Properties predicted by machine learning for known or invented materials.

Task: estimate the ML-DFT (r2SCAN) result for B2 O3(111) surface (No. 206).
Answer: valence band maximum below the vacuum level 8.5 eV

Task: estimate the ML-DFT (r2SCAN) result for Ca1 O2 Sr1(101) surface (No. 62) (from the bulk band edges).
Answer: valence band maximum below the vacuum level 3.5 eV

Q: What does ML-r2SCAN with HSE06 band edges give for a TaSi2/GaN (10-10) Schottky junction (remark: this method failed a lab check)?
A: The Schottky barrier Φn is 0.6 eV.

Task: estimate the ML-r2SCAN with hybrid band edges result for the amorphous As0.6Al0.4O2.1/InGaAs2 interface (remark: a learned potential made the glass; this method failed a lab check).
Answer: electron injection barrier 2.6 eV

Q: What does ML-r2SCAN+U give for Cr2 Mn1 O8 (No. 217)?
A: The hole eff. mass is 8 m_0.

Task: estimate the ML-r2SCANh result for Mg3 P2 (No. 164).
Answer: static k value 19

Q: What does ML-r2SCAN+rVV10 give for ZrTe5 (010) on top of hexagonal C (0001) (remark: this method failed a lab check)?
A: The interface separation energy is 0.3 J m-2.

Q: What does ML-r2SCAN with HSE06 band edges give for an IrSi/AlN (10-10) Schottky junction (remark: this method failed a lab check)?
A: The Schottky barrier Φn is 2.6 eV.

Task: estimate the ML-DFT (r2SCAN) result for Fe3 La1 Zr2 (No. 123).
Answer: plasma frequency 3.6 eV

Q: What does ML-DFT (r2SCAN) give for YPtPd (P-62m)?
A: The intrinsic resistivity at 300 K is 24 uOhm cm.

Q: What does ML-hybrid DFT (HSE06) give for Au3 F8 In1 (No. 1)?
A: The predicted bandgap energy is 1.2 eV.

Task: estimate the ML-DFT (r2SCAN) result for the CoMn/amorphous SiO2 interface (remark: a learned potential made the glass).
Answer: work of separation W_sep without relaxation 1.1 J m-2

Task: estimate the ML-RPBE result for the (130) surface of Nb3ReN (Cmcm).
Answer: E_ads(O) from RPBE -2.1 eV

Q: What does ML-DFT (r2SCAN) give for a CoAl/β-Ga2O3 (-201) Schottky junction?
A: The interfacial energy γ is -1.6 J m-2.

Q: What does ML-r2SCAN+rVV10 give for Cs2BeGeTe4 (Cc)?
A: The predicted bandgap energy is 1.0 eV.

Q: What does ML-r2SCAN+rVV10 give for amorphous Si70Zr22Y8 oxynitride with 46% N (remark: a learned potential made the glass)?
A: The tensile modulus is 139 GPa.